Surrogate-model predictions

CoSn2(100) [I4/mcm] covered by Cu3Sn(021) [Pmmn] by estimated r2SCAN+rVV10 -> work of separation per unit area 1.56 J/m²
Nb3B2(100) [P4/mbm] covered by Co2B(101) [I4/mcm] by estimated r2SCAN+rVV10 -> work of separation per unit area 4.79 J/m²
Co(100) [Fm-3m] covered by Pt2Ge(10-11) [P-62m] by estimated r2SCAN+rVV10 -> work of separation per unit area 3.59 J/m²
OsAl2(101) [I4/mmm] covered by AlF3(01-12) [R-3c] by estimated r2SCAN+rVV10 -> work of separation per unit area 0.56 J/m²